MgSSe (Se fraction 0.4375)/HgZnS (Hg fraction 0.4375) grown on GaAs(110); ML-HSE06+SOC (remark: this method failed a lab check); conduction band offset E$_c$(Hg$_{0.4375}$Zn$_{0.5625}$S) − E$_c$(MgS$_{0.5625}$Se$_{0.4375}$) -1.47 eV